These notes report only estimates from a machine-learned model of what the named methods would give, not calculations or measurements. Some random noise has been added.

Turning to the Ta2Si/Si(001) heterointerface hosting interstitial W (remark: an idealized interface), the estimated r2SCAN bulk-to-interface segregation energy amounts to about -2.58 eV.
Turning to a pair of adjacent defects in monolayer MoS2 comprising a single Mo adatom and the Al-on-Mo substitution, the estimated HSE06 binding energy (neutral pair relative to its separate neutral parts, positive if bound) amounts to about 2.5 eV.
Applied to an interstitial Mn atom at the Si(001) face beneath a layer of HfGe2 (remark: an idealized interface), estimated r2SCAN gives the segregation energy per atom (most stable interface position minus a position inside the semiconductor) as -1.8 eV.
As for substitutional P on the Si site at the buried interface of Pt2Ge-covered Si(111) (remark: an idealized interface), the interface segregation energy with estimated r2SCAN comes out at about -0.9 eV.
In the estimated HSE06 description of the nearest-neighbour pair of Y on the Ga sublattice and interstitial H in crystalline InGaZnO4, with Ga and Zn ordered in rows, the binding energy (cost of moving the two defects far apart, all species neutral) is about 0.5 eV.
Property: interface segregation energy (lowest-energy interface site minus semiconductor bulk site); system: an interstitial B atom at the V/SiGe(110) interface (remark: an idealized interface); estimated r2SCAN value: -3.3 eV.
Question: For the Sn(100)/W-ended tungsten carbide-type WC(0001) boundary decorated with 9.7e14 O atoms per square centimetre (remark: this method has passed no lab check, and failed one on pairs that react), what is the work of separation in estimated r2SCAN+rVV10? Answer: 0.5 J/m².
Modelling a defect pair in zinc-blende GaSb with a single Hf atom replacing Ga next to Al occupying one Ga site (remark: all defects neutral) with estimated HSE06, one finds that the pair binding energy is 0.6 eV.
The estimated r2SCAN result for the segregation energy per atom (most stable interface position minus a position inside the semiconductor) of interstitial Mn located at the SiGe(110)/Gd boundary (remark: an idealized interface) is -4.1 eV.
Within the estimated HSE06 approximation, the interstitial detachment energy (cost of moving the added interstitial far from the cluster, all species neutral) for an extra Cr atom between lattice sites trapped by a dopant-vacancy complex of composition P3V in silicon takes the value about 2.6 eV.
For the H-on-O substitution as a nearest neighbour of an extra Ti atom between lattice sites in LaAlO3 (remark: all defects neutral), estimated HSE06 gives the binding energy as 2.3 eV.
For La on a host lattice site and the Ag interstitial side by side in germanium (remark: all defects neutral), the estimated HSE06 pairwise binding energy is 1.80 eV.
According to estimated HSE06, the binding energy (cost of moving the two defects far apart, all species neutral) for one Ru atom in place of a host Ge atom directly beside a single Ca atom replacing Ge in germanium equals about 1.4 eV.
For the first-neighbour pair formed by C occupying one P site and substitutional Sb on the P site in zinc-blende GaP, we find the estimated HSE06 neutral-pair binding energy to be 0.7 eV.
For the binding energy (cost of moving the two defects far apart, all species neutral) of interstitial Cl paired with Cr occupying one Cu site at nearest-neighbour distance in cuprite Cu2O, estimated HSE06 yields 2.46 eV.
The table lists the estimated HSE06 pair dissociation energy (energy needed to split the neutral pair into isolated neutral defects) for the nearest-neighbour pair of Bi occupying one As site and a vacancy on the As sublattice in zinc-blende GaAs as about 0.5 eV.
Q: What is the estimated HSE06 neutral complex binding energy for Cd on the Be sublattice in the first coordination shell of O at an interstitial site in wurtzite BeO? A: 1.2 eV.
